Machine-learning estimates for materials that may not exist.

At the ML-r²SCAN level, ZnCaSiO4(010) surface in Pnma, No. 62 shows an ionisation energy of 5.43 eV.
At the ML-r²SCAN level, SrLiBSb2(10-13) surface in P3m1, No. 156 shows an ionisation energy of 3.76 eV.
At the ML-r2SCAN+rVV10 level, the (0001) surface of MgGeSeO6 in P-31c shows an ionisation energy of 7.11 eV.
At the ML-r²SCAN level, Sn3Cu2In2Na4O12(010) surface in C2/m, No. 12 shows an ionisation energy of 4.08 eV.
According to ML-r²SCAN, the (10-1) surface of Sr3Ga2As4 in C2/c has an ionisation energy of 3.85 eV.
At the ML-r2SCAN+rVV10 level, BaAs2O6(201) surface in C2/m, No. 12 shows an ionisation energy of 7.11 eV.
According to ML-r²SCAN, Sn6Sc2YSbTe12(110) surface in C2/m, No. 12 has an ionisation energy of 4.71 eV.
According to ML-r²SCAN, SnAg2Te2S(010) surface in Cc, No. 9 has an ionisation energy of 5.36 eV.
According to ML-r2SCAN+rVV10, the (20-1) surface of CsKHfSe3 in C2/c has an ionisation energy of 4.23 eV.
According to ML-r²SCAN, Sr4B2Te2O5(100) surface in P4/mbm, No. 127 has an ionisation energy of 3.91 eV.
According to ML-r2SCAN+U, MgNi2P2O8(01-1) surface in P-1, No. 2 has an ionisation energy of 7.31 eV.
At the ML-r²SCAN level, SnSrGe3O9(11-22) surface in P-6c2, No. 188 shows an ionisation energy of 6.49 eV.